rhombohedral Cs4MgBi2 (R-3m) by ML-r2SCAN and r2SCAN+rVV10 → ε(0) 9.7
triclinic KScIn3BrF10 (P-1) by ML-r2SCAN and HSE06 → ε(0) 11.5
tetragonal LaGdO2Te (I4mm) by ML-r2SCAN and HSE06 → ε(0) 23.8
orthorhombic GdYO3 (Pnma) by ML-PBE0 → ε(0) 32.1
monoclinic CuAlSn2O6 (C2/m) by ML-r2SCAN and r2SCAN+rVV10 → ε(0) 8.6
gamma-lithium tetrathiophosphate by ML-r2SCAN → ε(0) 6.18
trigonal Rb3Sc(PO4)2 (P-3m1) by ML-r2SCAN → ε(0) 10.5
TbVO4 (I41/amd) by ML-r2SCAN → ε(0) 11.1
monoclinic FeSe (ferrous selenide) (C2/c) by ML-r2SCAN+U and HSE06 → ε(0) 11.8
GaAl15C8S8 (C2) by ML-r2SCAN → ε(0) 9.4
monoclinic Ca2HfSiO6 (P2_1/c) by ML-HSE06 → ε(0) 21.0
tetragonal Mn3Ta2O8 (I4_1/a) by ML-r2SCAN+U and HSE06 → ε(0) 49.3
CrF3·9H2O (R3) by ML-r2SCAN and HSE06 → ε(0) 4.93
monoclinic Ga2TiF8 (C2/m) by ML-r2SCAN+U and HSE06 → ε(0) 13.4
orthorhombic NaSr21BiPb7S30 (Pmmm) by ML-r2SCAN → ε(0) 31.3
orthorhombic YSiO2N (Cmcm) by ML-HSE06 → ε(0) 11.2
Zr3TiV5O18 (P21/c) by ML-r2SCAN+U and HSE06 → ε(0) 38.5
monoclinic Ba4Ti5Si4O22 (C2/m) by ML-r2SCAN → ε(0) 22.2
orthorhombic Th2PtO6 (P2_12_12_1) by ML-r2SCAN → ε(0) 19.5
orthorhombic Sc2Zn4AsPO12 (F222) by ML-r2SCAN and HSE06 → ε(0) 13.6
monoclinic SrPaNbO6 (P2_1/c) by ML-HSE06 → ε(0) 20.4
trigonal La3NdGd8Co4O24 (P312) by ML-r2SCAN+U → ε(0) 21.5
SbOF (P21) by ML-r2SCAN and r2SCAN+rVV10 → ε(0) 10.7
tetragonal TlLaW2O8 (I-4) by ML-r2SCAN → ε(0) 15.7
Tl2NiF6 (F-43m) by ML-PBE0 → ε(0) 12.6
LaZn3As3 (P63/mmc) by ML-r2SCAN → ε(0) 27.7
cubic Al7In10As17 (F-43m) by ML-HSEsol → ε(0) 12.2
Ga2GeTe2 (Imm2) by ML-r2SCAN → ε(0) 13.9
CrHfTiO7 (P-1) by ML-r2SCAN → ε(0) 16.5
triclinic Pb2Cu2VF12 (P-1) by ML-PBEsol+U → ε(0) 17.6
orthorhombic Cr2BiTePb4O14 (Cmcm) by ML-r2SCAN → ε(0) 36.2
rhombohedral Na4CrCo2GeIr3S12 (R-3m) by ML-r2SCAN → ε(0) 13.5